Within ML-DFT-r2SCAN, MgFeCu$_4$Al$_2$ [P4/mmm, #123] is found to have an elastic modulus c$_{44}$ of 95.3 GPa.
YPd4Co [C2/m] was studied in ML-DFT-r2SCAN, where its elastic modulus c$_{44}$ equals 51.2 GPa.
CoSO$_4$ (cobalt sulphate) [Cmcm, #63] was studied in ML-r2SCAN+U, where its elastic modulus c$_{44}$ equals 47.2 GPa.
Zn$_2$RbTeS$_2$ [P4/m, #83] was studied in ML-DFT-r2SCAN, where its elastic modulus c$_{44}$ equals 14.3 GPa.
SrSiP$_2$ [C2/c, #15] was studied in ML-DFT-r2SCAN, where its elastic modulus c$_{44}$ equals 33.5 GPa.
Ti$_2$Rh$_4$Ba$_2$H [I4/mmm, #139] was studied in ML-DFT-r2SCAN, where its elastic modulus c$_{44}$ equals 18.1 GPa.
Mg$_2$Be$_3$ZnTe$_6$ [C2/c, #15] was studied in ML-DFT-r2SCAN, where its elastic modulus c$_{44}$ equals 22.9 GPa.
NiCo3 [I4/mmm] was studied in ML-DFT-r2SCAN, where its elastic modulus c$_{44}$ equals 158.1 GPa.